Learned estimates of DFT results for possibly hypothetical materials (not calculations).

[ML-r2SCAN] cubic In7TiIrO8 [F-43m, #216], at 300 K: cutoff frequency for 90% of the phonon heat transport = 105 cm^-1
[ML-r2SCAN+rVV10] hexagonal La3CuSn2Se7O7 [P63, #173], at 300 K: cutoff frequency for 90% of the phonon heat transport = 104 cm^-1
[ML-r2SCAN] CaNd2ZnS5 [I4/mcm], at 300 K: cutoff frequency for 90% of the phonon heat transport = 151 cm^-1
[ML-r2SCAN+rVV10] K2P2S6 [Immm], at 300 K: cutoff frequency for 90% of the phonon heat transport = 214 cm^-1
[ML-r2SCAN] hexagonal Ba2CuZn2P3 [P63/mmc, #194], at 300 K: cutoff frequency for 90% of the phonon heat transport = 111 cm^-1
[ML-r2SCAN+U] Sr4CoNbO8 [Cmmm], at 300 K: cutoff frequency for 90% of the phonon heat transport = 274 cm^-1
[ML-r2SCAN] orthorhombic CaAg2Ge11S16 [P222, #16], at 300 K: cutoff frequency for 90% of the phonon heat transport = 135 cm^-1
[ML-r2SCAN] cubic CuIn2O4 [Fd-3m, #227], at 300 K: cutoff frequency for 90% of the phonon heat transport = 160 cm^-1
[ML-r2SCAN+rVV10] trigonal AlSiTe3 [P-31m, #162], at 300 K: cutoff frequency for 90% of the phonon heat transport = 80 cm^-1
[ML-r2SCAN] Sr3In3Ge2SbO14 [P321], at 300 K: cutoff frequency for 90% of the phonon heat transport = 275 cm^-1
[ML-r2SCAN+rVV10] orthorhombic Sr3O2S [Pnn2, #34], at 300 K: cutoff frequency for 90% of the phonon heat transport = 152 cm^-1
[ML-r2SCAN+U] orthorhombic BiCrO3, at 300 K: cutoff frequency for 90% of the phonon heat transport = 361 cm^-1
[ML-r2SCAN] MgTiIr2Bi2 [I-42d], at 300 K: cutoff frequency for 90% of the phonon heat transport = 86 cm^-1
[ML-r2SCAN+rVV10] tetragonal Ba4HfP4 [P42/nmc, #137], at 300 K: cutoff frequency for 90% of the phonon heat transport = 76 cm^-1
[ML-r2SCAN] orthorhombic MgCd2S3 [Cmc21, #36], at 300 K: cutoff frequency for 90% of the phonon heat transport = 80 cm^-1
[ML-r2SCAN] Sr15Al6Si9Bi2O46 [P42/m], at 300 K: cutoff frequency for 90% of the phonon heat transport = 298 cm^-1